Surrogate-model predictions

Tantalum on the zinc site complexed with chlorine on the tellurium site (Ta_Zn–Cl_Te) in cubic ZnTe was studied in ML-HSE, where its binding energy Eb (> 0 is attractive) for Cl_Te¹⁺ + Ta_Zn¹⁻ → (Cl_Te–Ta_Zn)⁰ equals 1.02 eV.
Be on Al's site next to interstitial N in wurtzite AlN (P63mc) was studied in ML-predicted HSE, where its binding energy Eb (> 0 is attractive) for Be_Al¹⁻ + Nᵢ¹⁺ → (Be_Al–Nᵢ)⁰ equals 1.68 eV.
Tungsten on the boron site complexed with carbon on the nitrogen site (W_B–C_N) in h-BN was studied in ML-predicted HSE, where its binding energy Eb (> 0 is attractive) for C_N⁰ + W_B²⁺ → (C_N–W_B)²⁺ equals 2.78 eV.
Within ML-predicted HSE, tellurium on the oxygen site complexed with silicon on the cerium site (Te_O–Si_Ce) in cubic CeO₂ is found to have a binding energy Eb (> 0 is attractive) for Si_Ce⁰ + Te_O²⁺ → (Si_Ce–Te_O)²⁺ of 1.95 eV.
Niobium on the hafnium site complexed with copper on the hafnium site (Nb_Hf–Cu_Hf) in monoclinic HfO₂ was studied in ML-estimated HSE, where its binding energy Eb (> 0 is attractive) for Cu_Hf¹⁻ + Nb_Hf¹⁺ → (Cu_Hf–Nb_Hf)⁰ equals 0.51 eV.
Within estimated HSE, nickel on the aluminum site complexed with hafnium on the aluminum site (Ni_Al–Hf_Al) in alpha-Al₂O₃ (R3̄c) is found to have a binding energy Eb (> 0 is attractive) for Hf_Al⁰ + Ni_Al¹⁻ → (Hf_Al–Ni_Al)¹⁻ of 1.33 eV.
As on Si's site next to Bi on Ge's site in zinc-blende SiGe (F-43m) (an ordered alloy) was studied in surrogate HSE, where its binding energy Eb (> 0 is attractive) for As_Si¹⁺ + Bi_Ge¹⁺ → (As_Si–Bi_Ge)²⁺ equals -0.39 eV.
Ga on Mo's site next to I on S's site in 2H-MoS2 (P63/mmc) was studied in surrogate HSE, where its binding energy Eb (> 0 is attractive) for Ga_Mo²⁻ + I_S¹⁺ → (Ga_Mo–I_S)¹⁻ equals 1.22 eV.
Within ML-HSE, antimony on the zirconium site complexed with lithium on the zirconium site (Sb_Zr–Li_Zr) in HfZrO₄ (Pc) (ordered alloy phase) is found to have a binding energy Eb (> 0 is attractive) for Fermi level in the middle of the gap of 0.71 eV.
Nickel at an interstitial site complexed with indium on the gallium site (Niᵢ–In_Ga) in zincblende GaAs was studied in estimated HSE, where its binding energy Eb (> 0 is attractive) for In_Ga⁰ + Niᵢ¹⁺ → (In_Ga–Niᵢ)¹⁺ equals 0.05 eV.
Within estimated HSE, Ag on Sn's site next to Be on Sn's site in α-SnO (P4/nmm) is found to have a binding energy Eb (> 0 is attractive) for neutral defects of 0.41 eV.
Sulfur on the nitrogen site complexed with manganese on the gallium site (S_N–Mn_Ga) in wurtzite GaN (P6₃mc) was studied in surrogate HSE, where its binding energy Eb (> 0 is attractive) for Fermi level at the conduction band minimum equals 0.85 eV.